Surrogate-model predictions

With ML-estimated hybrid DFT (HSE06), we obtain for a substitutional Cr impurity at the Si site neighboring a substitutional vanadium impurity at the Ge site in zinc blende SiGe (compositionally ordered alloy) (remark: shallow levels aren't counted) an ε(+/0) − Ev of 0.44 eV.
With estimated hybrid DFT (HSE06), we obtain for interstitial C (Cᵢ) diffusion in α-quartz SiO₂ [P3₂21] (doubly positive) a migration barrier of 1.64 eV.
Calculations on Al on Si's site next to interstitial Na in diamond cubic Si [Fd-3m] with surrogate hybrid DFT (HSE06) yield an association energy (positive = bound) for neutral defects of 1.71 eV.
With surrogate hybrid DFT (HSE06), we obtain for a substitutional C impurity at the Hf site neighboring a substitutional Te impurity at the O site in HfZrO₄ [Pc] (compositionally ordered alloy) (remark: shallow levels aren't counted) an ε(4-/5-) − Ev of 5.48 eV.
With ML-estimated hybrid DFT (HSE06), we obtain for a substitutional C impurity at the O site neighboring a substitutional Mg impurity at the Ge site in α-quartz GeO₂ an association energy (positive = bound) for Fermi level at the host's own trapped hole's level of 5.21 eV.
With estimated DFT (r2SCAN), we obtain for interstitial Mo (Moᵢ) diffusion in zinc blende InP [F-43m] (net charge 0) a migration barrier of 1.13 eV.
Calculations on interstitial Hf (Hfᵢ) diffusion in wurtzite AlN [P6₃mc] (net charge +4) with surrogate DFT (r2SCAN) yield a migration barrier of 1.86 eV.
Calculations on a substitutional Br impurity at the N site neighboring a substitutional Fe impurity at the Ga site in wurtzite GaN with surrogate hybrid DFT (HSE06) yield an association energy (positive = bound) for (Br_N-Fe_Ga)²⁺ from Br_N²⁺ + Fe_Ga⁰ of 0.18 eV.